- Zr3Tl gate electrode on a-Al2O3: ML-DFT-r2SCAN (remark: a learned potential made the glass) unrelaxed work of separation 1.81 J/m²
- Ag3Sn2Ge3P6 (I-43m), Sn vacancy: ML-DFT-HSE06 (remark: further charges may be stable) transition level above valence band (0/-1) 0.03 eV
- CaNiPb(10-10) surface (P63/mmc, #194): ML-DFT-r2SCAN work function 3.24 eV
- glassy TiSrOx (Ti:Sr = 91:9): ML-r²SCAN+rVV10 (remark: a learned potential made the glass) density 4.00 g/cm³
- Na6PbSe5O15 (P4222), temperature: 300: ML-DFT-r2SCAN mean lattice thermal conductivity with one isotope of each element at 300 K by the Boltzmann equation in r2SCAN 0.80 W/(m K)
- film of cubic TaIr3 (100) on γ-Bi2MoO6 (100): ML-r²SCAN+rVV10 (remark: this method failed a lab check) work of separation 2.92 J/m²
- AsPO4(01-18) surface (R-3m, #166): ML-DFT-r2SCAN surface energy 0.22 J/m²
- Hf5V4Ni2B2C (Fd-3m, #227): ML-DFT-r2SCAN bulk modulus 180 GPa
- glassy PbHfOx (Pb:Hf = 91:9): ML-DFT-r2SCAN (remark: a learned potential made the glass) static dielectric constant 19.8
- La2CoAu (P21/m), (100) surface: ML-RPBE adsorption energy of CO by RPBE -1.64 eV
- MnCoZnSn (P-43m, #215): ML-DFT-r2SCAN shear modulus 41.1 GPa
- Ba3Sc2Se6 (Cmcm, #63), neutral Se monovacancy (VSe), Se-rich growth conditions: ML-HSE06+D3 defect formation energy 3.84 eV
- Tc2Be2C3 (P63/mmc): ML-DFT-r2SCAN shear modulus 224 GPa
- HfW2/AlN (000-1) contact: ML-r²SCAN with HSE06 band edges (remark: this method failed a lab check) electron barrier 1.15 eV
- InGa3P4 (P1, #1): ML-r²SCAN+rVV10 hole mass 0.48 m_e
- film of trigonal CaZn2As2 (10-11) on orthorhombic MgSiN2 (100): ML-r²SCAN+rVV10 (remark: this method failed a lab check) work of separation 1.14 J/m²
- Cs2MgSiO4(100) surface (Pmn21, #31): ML-DFT-r2SCAN surface energy 0.50 J/m²
- NdTaO4 (Pnna, #52): ML-DFT-HSE06 (remark: 4f levels left out) predicted band gap 5.42 eV
- KGdSe2 (P1, #1), Gd monovacancy (VGd): ML-DFT-HSE06 (remark: further charges may be stable) transition level above valence band (0/-1) 0.71 eV
- P-3m1 Ge2Sb2Te5(0001) on I41/a SrMoO4(001): ML-r²SCAN+rVV10 (remark: this method failed a lab check) work of separation 0.30 J/m²
- AgZn2GaTe4(112) surface (I-4, #82): ML-DFT-r2SCAN surface energy 0.37 J/m²
- ScGa/CdZnTe2 (110) contact: ML-DFT-r2SCAN interface energy -0.13 J/m²
- Ba0.5Pb0.5Hf0.25Sn0.75O3/LaScO3 heterojunction, (001) orientation, at the in-plane lattice constant of AgTaO3: an ML model of a dielectric-dependent hybrid + SOC (remark: this method failed a lab check) electron barrier from the first layer into the second 1.94 eV
- Nb2SrSiS4 (I-4, #82), H interstitial (H_i): an ML model of the study of a defect (r²SCAN, against HSE06's band edges) (remark: further charges may be stable) defect's formation energy in mid-gap, under the growth that favours it 1.11 eV